Rough figures, taken from calculations and perturbed at random

* theta-alumina, silicon–vacancy complex (Si_Al–V_Al): approximate HSE06 (remark: the host may rearrange around Si_Al–v_Al(0); the host may rearrange around Si_Al–v_Al(-1)) (0/−1) acceptor level below the conduction band 5.34 eV
* monoclinic hafnium oxide (P2_1/c, no. 14), carbon–lanthanum complex (C_O–La_Hf): approximate HSE06 (−2/−3) triple acceptor level below the conduction band 2.72 eV
* MgO (Fm-3m), Al on Mg's site next to Sc on Mg's site: approximate HSE06 (remark: at or just beyond a band edge in HSE06) (+1/0) donor level below the conduction band -0.79 eV
* c-indium oxide, hafnium–nitrogen complex (Hf_In–N_O): approximate HSE06 (+1/0) donor level below the conduction band 1.28 eV